## Pnnm Ti2Se(100) on Pm-3m LaPd3(100)
ML-r2SCAN+rVV10 results
contact potential: -0.92 eV

## Fm-3m Rh(100) on C2/m TaSb2(10-1)
ML-r2SCAN+rVV10 results
contact potential: 0.28 eV

## I-42m V3S(101) with a P-3m1 Sc2C(0001) overlayer
ML-r2SCAN+rVV10 results
contact potential: 0.21 eV

## Fd-3m LiGa(110) on Fd-3m LuRh2(111)
ML-r2SCAN+rVV10 results
contact potential: -0.28 eV

## P63/mmc V2GaC(0001) on P-6m2 TaN(10-10)
ML-r2SCAN+rVV10 results
contact potential: -0.62 eV

## Ccce AuSn4(001) with a P-3m1 Sb2Te(0001) overlayer
ML-r2SCAN+rVV10 results
contact potential: 0.04 eV

## Fm-3m Cu(111) with a P6_3/mmc Ti2AlN(0001) overlayer, fit 2
ML-r2SCAN+rVV10 results
contact potential: -0.02 eV

## Pnma Cr3C2(001) on I4/m Ti4O5(001)
ML-r2SCAN+rVV10 results
contact potential: 2.73 eV

## Fm-3m Rh2P(111) with a P6_3/mmc TaS2(0001) overlayer
ML-r2SCAN+rVV10 results
contact potential: 1.45 eV

## P4/mmm NbIr(101) with a Pm-3m NiAl(110) overlayer
ML-r2SCAN+rVV10 results
contact potential: 0.45 eV

## Pm-3m ThRh3(111) with a P6/mmm LaCu2(10-11) overlayer
ML-r2SCAN+rVV10 results
contact potential: -0.72 eV

## Im-3m Ta(110) with a P6_3/mmc PdTe(10-10) overlayer
ML-r2SCAN+rVV10 results
contact potential: -0.04 eV

## P6/mmm YSi2(11-20) with a Pm-3m LaMg(110) overlayer
ML-r2SCAN+rVV10 results
contact potential: -0.47 eV

## P-62m TaN(11-20) on P63/mmc NiSb(0001), fit 2
ML-r2SCAN+rVV10 results
contact potential: 1.44 eV

## Fm-3m VN(100) with a Pm-3m TbZn(110) overlayer
ML-r2SCAN+rVV10 results
contact potential: -0.11 eV

## P4/mmm MnIr(112) with a Pm-3m MgAg(100) overlayer, fit 2
ML-r2SCAN+rVV10 results
contact potential: -0.53 eV